These calculated values have been blurred a little, so none is exact

An oxygen vacancy paired with a zinc vacancy in InGaZnO4 (P2/m) (an ordered alloy) was studied in approximate HSE06, where its complex binding energy with E_F at mid-gap equals 1.76 eV.
A complex of a Si atom occupying a Sb site and Zn in place of one Ga atom in zinc-blende GaSb was studied in approximate HSE06, where its binding energy, neutral complex from neutral partners equals -0.27 eV.
Ca on Ga's site next to interstitial F in wurtzite GaN was studied in approximate HSE06 (remark: Ca_Ga–F_i(0) can rearrange into a lower defect; Ca_Ga–F_i can rearrange into a lower defect; F_i can rearrange into a lower defect), where its binding energy (positive if they attract) (Ca_Ga(-1) + F_i(+1) → Ca_Ga–F_i(0)) equals 0.88 eV.
Within approximate HSE06, a nearest-neighbor pair of Ca at a Hf site and Ca on the Hf site in monoclinic HfO2 (P21/c) (remark: the host may rearrange around Ca_Hf–Ca_Hf(-2); the host may rearrange around Ca_Hf(0)) is found to have a binding energy (positive if they attract) (Ca_Hf(-2) + Ca_Hf(0) → Ca_Hf–Ca_Hf(-2)) of 0.79 eV.
Within approximate HSE06, Si on Al's site next to Ti on Al's site in wurtzite AlN is found to have a binding energy (positive if they attract) (Fermi level at the valence band's top) of -0.67 eV.
Within approximate HSE06, B on the C sublattice adjacent to one B atom in place of a host C atom in 4H-SiC (P63mc) is found to have a pair binding energy for a Fermi level at mid-gap of -0.55 eV.
Within approximate HSE06, Cl on S's site next to Se on S's site in bulk 2H-MoS2 is found to have a defect-pair binding energy for Cl_S(+1) + Se_S(0) → Cl_S–Se_S(+1) of -0.2 eV.
A complex of a C_N substitution and a H_i interstitial in β-Si3N4 was studied in approximate HSE06, where its binding energy (positive if they attract) (between neutral defects) equals 4.13 eV.
C on Al's site next to a vacancy of Al in alpha-Al2O3 (R-3c) was studied in approximate HSE06 (remark: v_Al(+2) can rearrange into a lower defect; the host may rearrange around v_Al(+2); v_Al can rearrange into a lower defect), where its fixed-charge binding energy (q = +3) equals 0.76 eV.
Within approximate HSE06, substitutional sulfur on the phosphorus sublattice beside nitrogen replacing a phosphorus atom in ZB InP is found to have a complex binding energy with E_F at the conduction band's bottom of 0.13 eV.
Within approximate HSE06, the C_O-Ta_Hf complex in HfZrO4 (Pc) (an ordered alloy) is found to have a stabilization energy of the pair in C_O(+2) + Ta_Hf(+1) → C_O–Ta_Hf(+3) of 0.28 eV.
Within approximate HSE06, the nearest-neighbour pair of a single S atom replacing N and a vacancy on the B sublattice in cubic BN is found to have an energy lowering upon pairing, S_N(+1) + v_B(-2) → S_N–v_B(-1) of 4.44 eV.